Approximate values from a learned model for real and hypothetical materials (not calculations)

compound  symmetry  functional  plasma frequency [eV]
Au21SnGa12Mg3Y4  P-4m2  ML-r2SCAN  4.81